{"compound": "CaZnC2N4", "space_group": "Cmcm", "method": "ML-DFT-r2SCAN", "Fröhlich coupling constant α for electrons": 3.0}
{"compound": "As2Se5", "space_group": "C2/c", "method": "ML-r²SCAN+rVV10 and r²SCAN", "Fröhlich coupling constant α for electrons": 0.4}
{"compound": "Pb2NaBr5", "space_group": "I4/mcm", "method": "ML-r²SCAN+rVV10 and r²SCAN", "Fröhlich coupling constant α for electrons": 4}
{"compound": "SrInAlO4", "space_group": "Cmcm", "method": "ML-DFT-r2SCAN", "Fröhlich coupling constant α for electrons": 2.0}
{"compound": "RbZn2(BO3)I2", "space_group": "R32", "method": "ML-DFT-r2SCAN", "Fröhlich coupling constant α for electrons": 2.3}
{"compound": "TiLiIO6", "space_group": "R-3", "method": "ML-r²SCAN+rVV10 and r²SCAN", "Fröhlich coupling constant α for electrons": 3.1}
{"compound": "Ca2ZnAs2", "space_group": "Cmc21", "method": "ML-r²SCAN+rVV10 and r²SCAN", "Fröhlich coupling constant α for electrons": 0.7}
{"compound": "CaInGaS4", "space_group": "I-4", "method": "ML-r²SCAN+rVV10 and r²SCAN", "Fröhlich coupling constant α for electrons": 1.3}
{"compound": "BaBAlS4", "space_group": "Pccn", "method": "ML-r²SCAN+rVV10 and r²SCAN", "Fröhlich coupling constant α for electrons": 2.2}
{"compound": "Gd2GeI2", "space_group": "R-3m", "method": "ML-r²SCAN+rVV10 and r²SCAN", "Fröhlich coupling constant α for electrons": 0.9}
{"compound": "Ag2GeSiS4", "space_group": "P-1", "method": "ML-DFT-r2SCAN", "Fröhlich coupling constant α for electrons": 1.4}
{"compound": "TlYO3", "space_group": "Pnma", "method": "ML-r²SCAN+U", "Fröhlich coupling constant α for electrons": 1.7}
{"compound": "LaLiO2", "space_group": "P21/c", "method": "ML-DFT-r2SCAN", "Fröhlich coupling constant α for electrons": 4}
{"compound": "Al2CaSb2Se7", "space_group": "R32", "method": "ML-DFT-r2SCAN", "Fröhlich coupling constant α for electrons": 1.6}
{"compound": "GaInAs2S8", "space_group": "P222", "method": "ML-r²SCAN+rVV10 and r²SCAN", "Fröhlich coupling constant α for electrons": 2.3}
{"compound": "BP4O7N3", "space_group": "Cc", "method": "ML-DFT-r2SCAN", "Fröhlich coupling constant α for electrons": 1.7}
{"compound": "CdH2F4", "space_group": "Fddd", "method": "ML-DFT-r2SCAN", "Fröhlich coupling constant α for electrons": 3.6}
{"compound": "Na10NSn12", "space_group": "I-43m", "method": "ML-DFT-r2SCAN", "Fröhlich coupling constant α for electrons": 0.5}
{"compound": "Sc4Ca3Sr3N8", "space_group": "P21", "method": "ML-DFT-r2SCAN", "Fröhlich coupling constant α for electrons": 1.5}
{"compound": "Sr3TeS2", "space_group": "P-3m1", "method": "ML-r²SCAN+rVV10 and r²SCAN", "Fröhlich coupling constant α for electrons": 1.7}
{"compound": "CaB5O7F3", "space_group": "Cmc21", "method": "ML-DFT-r2SCAN", "Fröhlich coupling constant α for electrons": 2.6}
{"compound": "V4TiRa2SiO16", "space_group": "R-3", "method": "ML-DFT-r2SCAN", "Fröhlich coupling constant α for electrons": 6}
{"compound": "AlLaSe2", "space_group": "Cm", "method": "ML-r²SCAN+rVV10 and r²SCAN", "Fröhlich coupling constant α for electrons": 0.6}
{"compound": "NiCa2TeO6", "space_group": "P21", "method": "ML-DFT-r2SCAN", "Fröhlich coupling constant α for electrons": 1.9}
{"compound": "AgLaBaSe2S", "space_group": "Cmcm", "method": "ML-r²SCAN+rVV10 and r²SCAN", "Fröhlich coupling constant α for electrons": 1.8}
{"compound": "Ca5Ga4Se10", "space_group": "Fmm2", "method": "ML-r²SCAN+rVV10 and r²SCAN", "Fröhlich coupling constant α for electrons": 1.7}
{"compound": "ZrHfS6", "space_group": "Pm", "method": "ML-r²SCAN+rVV10 and r²SCAN", "Fröhlich coupling constant α for electrons": 0.7}
{"compound": "Sr2MgUO6", "space_group": "P21/c", "method": "ML-DFT-r2SCAN", "Fröhlich coupling constant α for electrons": 13}
{"compound": "CsNH2SO3", "space_group": "P21/c", "method": "ML-DFT-r2SCAN", "Fröhlich coupling constant α for electrons": 4}
{"compound": "zircon ThGeO4", "method": "ML-DFT-r2SCAN", "Fröhlich coupling constant α for electrons": 2.0}
{"compound": "GaCuS2", "space_group": "P21", "method": "ML-DFT-r2SCAN", "Fröhlich coupling constant α for electrons": 0.33}
{"compound": "PrNaSe2", "space_group": "R-3m", "method": "ML-r²SCAN+rVV10 and r²SCAN", "Fröhlich coupling constant α for electrons": 1.8}